Q: What does ML-r2SCAN+rVV10 give for BaCuC [P42/mmc]?
A: The shear modulus G is 26.5 GPa.

Q: What does ML-r2SCAN+rVV10 with HSE06 band edges give for cubic CoSi₂(110) on monoclinic LaTaO₄(100), fit 3 (remark: this method failed a lab check)?
A: The Schottky barrier height for electrons is 0.87 eV.

Q: What does ML-r²SCAN give for melt-quenched amorphous tungsten silicon aluminum oxide (Si/(W+Si+Al) = 0.19, Al/(W+Si+Al) = 0.11) (remark: a learned potential made the glass)?
A: The DC dielectric constant is 7.9.

Task: estimate the ML-r²SCAN result for the crystalline Au₃Mo/amorphous HfO₂ interface (remark: a learned potential made the glass; this method failed a lab check).
Answer: effective gate work function φ_m,eff 4.70 eV